Estimates from a network trained on simulations (not calculations):

ML-r²SCAN+rVV10 gives UZnSnSb<sub>2</sub> (uranium zinc tin antimonide) [P4/mmm] a stiffness matrix element C<sub>44</sub> of 26.7 GPa.
ML-r²SCAN gives intermetallic Mg<sub>4</sub>PtAl<sub>3</sub> [Pmma] an imaginary part of the dielectric constant due to interband transitions at 0.5 eV of 115.
ML-r²SCAN gives intermetallic Sc<sub>3</sub>NiPt<sub>2</sub> [P4/mmm] a lowest bare plasma energy over all polarisations of 6.02 eV.
ML-r²SCAN+rVV10 gives a P6<sub>3</sub>/mmc Ta<sub>2</sub>AlC (0001)/Fm-3m Cu (111) stack, coincidence cell 2 a Φ(Ta<sub>2</sub>AlC) − Φ(Cu) of 0.15 eV.